Machine-learning estimates, not calculations

Within ML-estimated HSE06, Ga migration by the interstitial mechanism in CaF2 in Fm-3m (fluorite-type, charge +3) is found to have a migration barrier of 1.83 eV. Within surrogate HSE06, vacancy-mediated O diffusion on the As sublattice in zinc-blende gallium arsenide in F4̄3m (q = +2) is found to have a migration barrier of 2.54 eV. A F_{O}-In_{Si} pair in zircon-type hafnium silicate was studied in surrogate HSE06 (remark: shallow levels aren't counted), where its ε(+/0) − E_v equals 0.45 eV. Within ML-HSE06, an Ag_{Y}-Hf_{Y} pair in C-type yttrium oxide (remark: shallow levels aren't counted) is found to have an ε(−/2−) − E_v of 5.59 eV. Within surrogate HSE06, a F_{O}-Nᵢ pair in sapphire (alumina) is found to have a pair binding energy for neutral defects (positive if bound) of 5.46 eV. A pair made of a bromine dopant on an arsenic site and a fluorine dopant on an arsenic site in zincblende boron arsenide was studied in estimated HSE06, where its pair binding energy for Br_{As} (q = +1) + F_{As} (q = 0) -> (Br_{As}–F_{As}) (q = +1) (positive if bound) equals 1.14 eV. Within ML-predicted HSE06, an As_{C}-v_{Si} pair in 4H-silicon carbide in P6₃mc is found to have a pair binding energy for As_{C} (q = +1) + v_{Si} (q = -4) -> (As_{C}–v_{Si}) (q = -3) (positive if bound) of 4.03 eV. Within ML-estimated HSE06, migration of the Ar interstitial in zinc-blende cadmium telluride in F4̄3m (q = 0) is found to have a migration barrier of 0.78 eV. A Sb_{Ga}-Nᵢ pair in wurtzite gallium nitride in P6₃mc was studied in surrogate HSE06, where its pair binding energy for E_F = E_v + E_g/2 (positive if bound) equals 0.09 eV. A Sr_{Si}-Cᵢ pair in β-silicon nitride in P6₃/m was studied in ML-estimated HSE06 (remark: shallow levels aren't counted), where its ε(2−/4−) − E_v equals 4.9 eV. An In_{Cu}-N_{O} pair in cuprous oxide (Cu₂O) in Pn3̄m was studied in surrogate HSE06 (remark: shallow levels aren't counted), where its ε(+/0) − E_v equals 0.15 eV. Na on B's site next to a vacancy of N in h-BN in P63/mmc was studied in ML-predicted HSE06, where its pair binding energy for Na_{B} (q = -2) + v_{N} (q = 0) -> (Na_{B}–v_{N}) (q = -2) (positive if bound) equals 3.92 eV. Within ML-estimated r2SCAN, Sn migration by the interstitial mechanism in WS2 in P63/mmc (bulk 2H, charge 0) is found to have a migration barrier of 1.32 eV. Within ML-estimated HSE06, La on Hf's site next to interstitial Be in HfZrO4 in Pc (an ordered alloy) (remark: shallow levels aren't counted) is found to have an E_c − ε(−/3−) of 0.23 eV. Within ML-estimated HSE06, a Feᵢ-Hᵢ pair in zinc-blende ZnSe in F4̄3m is found to have a pair binding energy for Feᵢ (q = +1) + Hᵢ (q = -1) -> (Feᵢ–Hᵢ) (q = 0) (positive if bound) of 1.06 eV. Within ML-predicted r2SCAN, migration of the W interstitial in zinc-blende indium phosphide in F4̄3m (q = 0) is found to have a migration barrier of 1.18 eV.